## Zr2Ni9Zn [P4/mmm], Ni migration by the vacancy mechanism, path: the easiest
ML-r2SCAN on a learned potential's paths results
migration barrier: 1.2 eV

## largely disordered ZnW–a-ZrO₂ interface, interfacial oxygen 7 nm⁻²
ML-DFT (r2SCAN) results
remark: a learned potential made the glass
unrelaxed work of separation: 2.8 J/m²

## BAs(001) with a VGe₂ overlayer
ML-r2SCAN with HSE06 band edges results
remark: this method failed a lab check
electron barrier: 1.3 eV

## cadmium zinc oxide Cd₂ZnO₃ [Imm2]
ML-r2SCANh results
electronic permittivity: 5.2

## GaSb(110) deposited on hexagonal MoS₂(0001)
ML-r2SCAN+rVV10 with HSE06 band edges results
valence offset (film less substrate): 0.9 eV

## francium tantalum thallium sulfide Fr₃Ta₃Tl₆S₁₄ [P1̄]
ML-r2SCAN+rVV10 results
hole mass: 3 m_e

## SrNbVO6 [Pna21], Sr on V's site, in the growth that favours it most
ML-r2SCAN with HSE06 band edges results
remark: further charges may be stable
formation energy with Fermi level in mid gap: 4.6 eV

## a-Lu₀.₈B₀.₂O₁.₅/4H-SiC
ML-r2SCAN with hybrid band edges results
remark: a learned potential made the glass; this method failed a lab check
electron barrier: 0.5 eV

## mercury arsenide HgAs₂ [P4₁2₁2], As on the Hg site
ML-hybrid DFT (HSE06) results
remark: further charges may be stable
transition level above valence band (0/-1): 0.8 eV

## VS₂I₂ [P1̄]
ML-hybrid DFT (HSE06) results
predicted band gap: 2.0 eV

## BaY2Si2O7F2 [P-1], Sm on Ba's site
ML-hybrid DFT (HSE06) results
remark: further charges may be stable; 4f levels left out
transition level above valence band (+1/0): 5.6 eV

## bismuth nickel manganese oxide Bi₂NiMnO₆ [C2/c]
ML-r2SCAN+U results
bulk modulus: 140 GPa